{"compound": "Ir2SiO7", "space_group": "P222_1", "method": "ML-r2SCAN+rVV10", "heat of formation [eV/atom]": -1.4}
{"compound": "Be3Ba–a-Al2O3 interface", "method": "ML-DFT-r2SCAN", "remark": "a learned potential made the glass; this method failed a lab check", "EWF [eV]": 3.2}
{"compound": "Pt2Sn3 contact to Si(100)", "method": "ML-DFT-r2SCAN", "energy per unit interface area [J m⁻²]": 0.5}
{"compound": "SnTiZr", "space_group": "P4/nmm", "method": "ML-DFT-r2SCAN", "bulk modulus K [GPa]": 111}
{"compound": "single-layer MoSi2N4/Sn(100) interface", "method": "ML-r2SCAN+rVV10 with HSE06 band edges", "remark": "this method failed a lab check", "Schottky barrier to the conduction band [eV]": 0.4}
{"compound": "PbSnO3/BaxSr1−xTiO3 (x = 0.5) heterostructure on a (001) PbSnO3 substrate", "method": "an ML model of a dielectric-dependent hybrid + spin-orbit coupling", "remark": "this method failed a lab check", "E_v(PbSnO3) - E_v(Ba0.5Sr0.5TiO3) [eV]": 0.2}
{"compound": "HfCu–a-HfO2 interface", "method": "ML-DFT-r2SCAN", "remark": "a learned potential made the glass", "work of separation with slabs frozen at the interface geometry [J m⁻²]": 3.4}
{"compound": "YSbC3", "space_group": "Pnma", "method": "ML-DFT-r2SCAN", "bulk modulus K [GPa]": 87}
{"compound": "lead metavanadate (PbV2O6)", "space_group": "R3m", "method": "ML-DFT-r2SCAN", "static k value": 35}
{"compound": "HfGe2 contact to Ga2AsSb(110)", "method": "ML-r2SCAN with HSE06 band edges", "remark": "this method failed a lab check", "Schottky barrier to the conduction band [eV]": 0.1}
{"compound": "In0.8125Al0.1875As0.6875P0.3125/In0.1875Al0.8125As0.8125Sb0.1875 heterostructure on a (110) GaAs substrate", "method": "ML-HSE06 + spin-orbit coupling", "remark": "this method failed a lab check", "E_c(In0.1875Al0.8125As0.8125Sb0.1875) - E_c(In0.8125Al0.1875As0.6875P0.3125) [eV]": 0.2}
{"compound": "KSnSO4Cl", "space_group": "P-1", "method": "ML-DFT-r2SCAN", "bulk modulus K [GPa]": 19}